# Neural-network predictions for possibly hypothetical materials (not calculations)

[ML-DFT (r2SCAN)] LaPdAgAl2 (No. 129): ωp = 4.45 eV
[ML-DFT (r2SCAN)] LaCuGa3 (I-4m2): ωp = 4.63 eV
[ML-DFT (r2SCAN)] Ti3OSb (No. 63): ωp = 2.93 eV
[ML-DFT (r2SCAN)] Ca2Cu3Au (P63/mmc): ωp = 4.30 eV
[ML-DFT (r2SCAN)] TaScSn4 (No. 12): ωp = 4.80 eV
[ML-DFT (r2SCAN)] Sc3Mn3AlVCu4Hg4 (No. 186): ωp = 2.53 eV
[ML-DFT (r2SCAN)] Pt4Ir5 (No. 71): ωp = 7.20 eV
[ML-DFT (r2SCAN)] La2PtCuSi2 (Pca21): ωp = 2.63 eV
[ML-DFT (r2SCAN)] Ti2Co5Pt (No. 65): ωp = 3.43 eV
[ML-DFT (r2SCAN)] Sr5Cd3In12Ga8Ni2 (No. 8): ωp = 3.59 eV
[ML-DFT (r2SCAN)] Ca2Cu2Ag (No. 127): ωp = 4.74 eV
[ML-DFT (r2SCAN)] Zr2Zn4Co3Pt14 (No. 123): ωp = 3.45 eV
[ML-DFT (r2SCAN)] Al6Zn3Ga2Co (No. 58): ωp = 5.10 eV
[ML-DFT (r2SCAN)] Zr3Cd3Co4Rh2 (No. 44): ωp = 2.35 eV
[ML-DFT (r2SCAN)] Mn3Ir (No. 123): ωp = 4.08 eV
[ML-r2SCAN, from the Fermi surface] La4TaN4 (No. 87): directionally averaged Drude plasma energy = 2.71 eV